1. amorphous Ta16Se84: ML-r2SCAN+rVV10 (remark: a learned potential made the glass) energy of formation ΔEf -0.3 eV/atom
2. Im-3m W(110) on R-3m KPrTe2(10-14): ML-r2SCAN+rVV10 with HSE06 band edges (remark: this method failed a lab check; 4f levels left out) electron barrier height 0.3 eV
3. InSe(0001) [P63/mmc] on top of SrAgP(0001), lattice match 2: ML-r2SCAN+rVV10 with HSE06 band edges valence-band edge of the film above that of the substrate -1.4 eV
4. NbCrN on GaSb(001): ML-r2SCAN with HSE06 band edges (remark: this method failed a lab check) electron barrier height 0.4 eV
5. tetragonal MoO2(101) contact on BAs(111)A, lattice match 3: ML-r2SCAN+rVV10 with HSE06 band edges (remark: this method failed a lab check) electron barrier height 1.4 eV
6. Cs2LiSbTe4 (space group Fddd): ML-r2SCAN+rVV10 predicted electronic band gap 0.7 eV
7. TiAlN2(001) [rock salt (100)] contact on SiC2N4(100), lattice match 2: ML-r2SCAN+rVV10 with HSE06 band edges (remark: this method failed a lab check) electron barrier height 2.6 eV
8. Cmcm SrSn(010) on I-42m Cu2CdSiTe4(001): ML-r2SCAN+rVV10 with HSE06 band edges (remark: this method failed a lab check) electron barrier height 0.3 eV
9. In4Ga3O9(AsO4) (space group #148): ML-r2SCAN+rVV10 predicted electronic band gap 1.7 eV
10. C6H16Cl2GeSb2 (space group #15): ML-r2SCAN+rVV10 electron effective mass 1.3 m0
11. Ta3MoTc3 (space group #65): ML-r²SCAN rigidity modulus 137 GPa
12. Y10As3Te3 (11-22) surface (space group #189): ML-RPBE RPBE adsorption energy of S -3.6 eV
13. cubic CdS(110) grown on Cu(111), lattice match 3: ML-r2SCAN+rVV10 (remark: this method failed a lab check) interface separation energy 1.5 J/m²
14. Be2Si5As8 (space group #31): ML-r²SCAN rigidity modulus 56 GPa
15. Lu6Mg4Zr3Si2O23 (space group #1): ML-r2SCANh static dielectric constant κ 14
16. Sr2SnO4 (space group I4/mmm): ML-r2SCAN+rVV10 rigidity modulus 72 GPa
17. ordered CaSe0.5S0.5 (space group #166), neutral Ca monovacancy (VCa), μ_Ca at the Ca-rich limit: ML-r2SCAN+rVV10 formation enthalpy 7.3 eV
18. Rh7B3 (21-30) surface (space group #186): ML-r²SCAN surface energy 2.3 J/m²
19. diamond(001) covered by YSi: ML-r²SCAN interfacial energy σ 3.7 J/m²
20. Sr9Ca17SnO27 (space group #160): ML-r²SCAN ε_elec from r2SCAN 3.8
21. Sc4GeSe2 (space group #63): ML-r²SCAN predicted electronic band gap 0.0 eV
22. Ir(111) on a tugarinovite-type WO2(100) substrate: ML-r2SCAN+rVV10 (remark: this method failed a lab check) work of interfacial separation per unit area 2.2 J/m²
23. Sr2LiCu9Si4Ni6 (space group #119): ML-r²SCAN Drude plasma energy ħΩ_p 3.8 eV
24. Rh(110) grown on ilmenite-type CaSnO3(0001): ML-r2SCAN+rVV10 (remark: this method failed a lab check) interface separation energy 1.2 J/m²
25. LaPt2(100) contact on HgCdTe2(001) [zincblende (100)]: ML-r2SCAN+rVV10 with HSE06 band edges (remark: this method failed a lab check) electron barrier height -0.3 eV
26. double-layer Ta3SiTe6: ML-r2SCAN+rVV10 (remark: this method failed a lab check) separation work 0.36 J/m²
27. Cd2FeSe3 (010) surface (space group #44), from the bulk band edges: ML-r2SCAN+rVV10 ionisation energy 5.5 eV
28. GaP(001) covered by Pd2Ga: ML-r²SCAN interfacial energy σ 1.0 J/m²
29. amorphous Ga0.6Mg0.4O1.3 on 4H-SiC: ML-r2SCAN with hybrid band edges (remark: a learned potential made the glass; this method failed a lab check) conduction-band edge of the insulator above that of the semiconductor -0.7 eV
30. PdBi2 (space group I4/mmm), (001) surface: ML-RPBE RPBE adsorption energy of H 0.6 eV
31. interface between La0.8Hf0.2O1.37N0.15 and Ge: ML-r2SCAN with hybrid band edges, after melting in r2SCAN (remark: this method failed a lab check) conduction-band edge of the insulator above that of the semiconductor 2.4 eV
32. BaSr2Al5 (space group P63/mmc): ML-r²SCAN predicted electronic band gap 0.0 eV